fwiw the ML-estimated band gap E_g of HfLi₂SrS₄ is 3.60 electron-volts

fwiw the ML-estimated Debye temperature of CuMg₂Sr₂As₂O₂ is 311 K

fwiw the ML-estimated volume per atom of B₆H₃Se₄BrN₃ is 16.87 Å³

fwiw the ML-estimated band gap E_g of Li2ZrIn2Se6 is 1.77 electron-volts

fwiw the ML-estimated band gap E_g of Pb0.9Ba0.1F2 is 6.53 electron-volts

fwiw the ML-estimated band gap E_g of Ho₂Ba₃As₄S₁₆ is 2.57 electron-volts

fwiw the ML-estimated Debye temperature of Mn₄K₃CsSb₄ is 186 K

fwiw the ML-estimated formation enthalpy of BiAg₂ [P4/nmm] is 0.08 eV/atom

fwiw the ML-estimated band gap E_g of Ba₁.₄Sr₀.₆AgSi₃ is 0.37 electron-volts

fwiw the ML-estimated highest Raman-active frequency of HgK₂Te₂ is 176 cm⁻¹

fwiw the ML-estimated lattice parameter of Cu₃In₂F₁₂ (P4/mbm) is 6.70 Å

fwiw the ML-estimated C_11 of CaFe2CuS4 is 80 gigapascals

fwiw the ML-estimated band gap E_g of GaCa₀.₉₆Ba₀.₀₄O₂ is 4.05 electron-volts

fwiw the ML-estimated C44 of KPLi₂O₄ [I4̄2d] is 27.5 GPa

fwiw the ML-estimated minimum direct gap of B₁₀H₇Se is 3.2 electron-volts

fwiw the ML-estimated volume per atom of CdSiF6 is 12.47 Å³